Surrogate-model predictions for known or invented materials:

With ML-r²SCAN+rVV10, we obtain for rhombohedral SrGeF6 [#148] (at 300 K) an isotopically pure lattice thermal conductivity of 1.21 W/(m K).

With ML-r²SCAN+rVV10, we obtain for monoclinic InGa2As3 (indium gallium arsenide) [#9] a mean lattice thermal conductivity with one isotope of each element at 300 K by the Boltzmann equation in r2SCAN of 17.6 W/(m K).

With ML-r2SCAN, we obtain for triclinic HgZnP3Se5 [#2] (temperature: 300) a mean lattice thermal conductivity with one isotope of each element at 300 K by the Boltzmann equation in r2SCAN of 0.58 W/(m K).

Calculations on monoclinic Tl2InTaS5 (thallium indium tantalum sulfide) [#9] (at 300 K) with ML-r²SCAN+rVV10 yield an isotopically pure lattice thermal conductivity of 0.51 W/(m K).

Calculations on Rb3TlS3 [C2/m] (at 300 K) with ML-r2SCAN yield an isotopically pure lattice thermal conductivity of 0.46 W/(m K).

Calculations on BeGaAlTe4 [I-4] (at 300 K) with ML-r²SCAN+rVV10 yield an isotopically pure lattice thermal conductivity of 8.8 W/(m K).

With ML-r²SCAN+U, we obtain for monoclinic Sr3CaV4O12 (strontium calcium vanadium oxide) [#8] (at 300 K) an isotopically pure lattice thermal conductivity of 3.9 W/(m K).

Calculations on triclinic AgTlF6 (silver thallium fluoride) [#2] (at 300 K) with ML-r2SCAN yield an isotopically pure lattice thermal conductivity of 2.11 W/(m K).

With ML-r2SCAN, we obtain for tetragonal Hf2BO8P [#119] (temperature: 300) a mean lattice thermal conductivity with one isotope of each element at 300 K by the Boltzmann equation in r2SCAN of 18.3 W/(m K).

With ML-r2SCAN, we obtain for orthorhombic K2GdAl3F16 (potassium gadolinium aluminum fluoride) [#62] (at 300 K) an isotopically pure lattice thermal conductivity of 1.06 W/(m K).

Calculations on Li2Mo4O13 [F-43m] (at 300 K) with ML-r2SCAN yield an isotopically pure lattice thermal conductivity of 1.40 W/(m K).

Calculations on monoclinic Bi2BeBa3Rb4Sb2 [#14] with ML-r²SCAN+D4 yield a mean lattice thermal conductivity with one isotope of each element at 300 K by the Boltzmann equation in r2SCAN of 0.45 W/(m K).

Calculations on monoclinic SiF4 [#14] (at 300 K) with ML-r2SCAN yield an isotopically pure lattice thermal conductivity of 1.53 W/(m K).

Calculations on Ba2ZnMoO6 [P21/c] (at 300 K) with ML-r2SCAN yield an isotopically pure lattice thermal conductivity of 2.27 W/(m K).

With ML-r2SCAN, we obtain for cubic NbZrBaKO6 [#216] (temperature: 300) a mean lattice thermal conductivity with one isotope of each element at 300 K by the Boltzmann equation in r2SCAN of 5.4 W/(m K).

With ML-r2SCAN, we obtain for orthorhombic SnAlScS4 (tin aluminum scandium sulfide) [#74] (temperature: 300) a mean lattice thermal conductivity with one isotope of each element at 300 K by the Boltzmann equation in r2SCAN of 2.68 W/(m K).

With ML-r2SCAN, we obtain for orthorhombic K2Li2HfO4 (potassium lithium hafnium oxide) [#64] a mean lattice thermal conductivity with one isotope of each element at 300 K by the Boltzmann equation in r2SCAN of 1.41 W/(m K).

With ML-r2SCAN, we obtain for Cu2GaAlSe4 [I-4] (temperature: 300) a mean lattice thermal conductivity with one isotope of each element at 300 K by the Boltzmann equation in r2SCAN of 7.0 W/(m K).

With ML-r2SCAN, we obtain for orthorhombic RhF3 (rhodium fluoride) [#62] (at 300 K) an isotopically pure lattice thermal conductivity of 16.9 W/(m K).

With ML-r²SCAN+rVV10, we obtain for Cs2Be3Se4 [Ibam] a mean lattice thermal conductivity with one isotope of each element at 300 K by the Boltzmann equation in r2SCAN of 2.36 W/(m K).

Calculations on hexagonal BaAgP (barium silver phosphide) [#194] (at 300 K) with ML-r2SCAN yield an isotopically pure lattice thermal conductivity of 3.9 W/(m K).

With ML-r2SCAN, we obtain for orthorhombic Rb2Zn5As4 (rubidium zinc arsenide) [#56] a mean lattice thermal conductivity with one isotope of each element at 300 K by the Boltzmann equation in r2SCAN of 1.32 W/(m K).

With ML-r²SCAN+rVV10, we obtain for In5P3S3 [Pmm2] (temperature: 300) a mean lattice thermal conductivity with one isotope of each element at 300 K by the Boltzmann equation in r2SCAN of 6.4 W/(m K).

Calculations on orthorhombic Sr2HfSe4 (strontium hafnium selenide) [#61] (temperature: 300) with ML-r²SCAN+rVV10 yield a mean lattice thermal conductivity with one isotope of each element at 300 K by the Boltzmann equation in r2SCAN of 1.07 W/(m K).

With ML-r2SCAN, we obtain for monoclinic NBiO4 [#14] (temperature: 300) a mean lattice thermal conductivity with one isotope of each element at 300 K by the Boltzmann equation in r2SCAN of 1.06 W/(m K).

Calculations on triclinic Ra3Nb2O18P4 [#2] (at 300 K) with ML-r2SCAN yield an isotopically pure lattice thermal conductivity of 0.88 W/(m K).

Calculations on rhombohedral Hg2MgZnO4 (mercury magnesium zinc oxide) [#148] (temperature: 300) with ML-r²SCAN+rVV10 yield a mean lattice thermal conductivity with one isotope of each element at 300 K by the Boltzmann equation in r2SCAN of 6.5 W/(m K).

With ML-r2SCAN, we obtain for YScS3 [Cmcm] a mean lattice thermal conductivity with one isotope of each element at 300 K by the Boltzmann equation in r2SCAN of 3.20 W/(m K).

With ML-r²SCAN+rVV10, we obtain for monoclinic Li3SbO4 [#13] a mean lattice thermal conductivity with one isotope of each element at 300 K by the Boltzmann equation in r2SCAN of 5.1 W/(m K).

With ML-r2SCAN, we obtain for monoclinic SiPN3 [#9] (at 300 K) an isotopically pure lattice thermal conductivity of 97 W/(m K).

With ML-r2SCAN, we obtain for NdTa3Cr2O12 [P21/c] (temperature: 300) a mean lattice thermal conductivity with one isotope of each element at 300 K by the Boltzmann equation in r2SCAN of 4.4 W/(m K).

Calculations on tetragonal Ti2BiO8P [#108] (temperature: 300) with ML-r2SCAN yield a mean lattice thermal conductivity with one isotope of each element at 300 K by the Boltzmann equation in r2SCAN of 2.65 W/(m K).